Approximate values from a learned model for possibly hypothetical materials:

[ML-r2SCAN+rVV10] a-Si0.61B0.39O1.27N0.36 (remark: a learned potential made the glass): modulus of elasticity = 71 GPa